Machine-learning estimates, not calculations

ML-HSE06 run on baddeleyite-type HfO2, complex of Si replacing a Hf atom and Si on the O site (remark: shallow levels aren't counted) finished: thermodynamic +6/+4 level above the valence band = 1.75 eV